Properties predicted by machine learning for materials that may not exist

[ML-r2SCAN meta-GGA] amorphous SiO2/HfO2 interface modified by an oxide layer of 75 at.% Tc and 25 at.% Mo on a cation basis (remark: a learned potential made the glass; this method failed a lab check; the HfO2 is largely crystalline): threshold shift = -0.210 V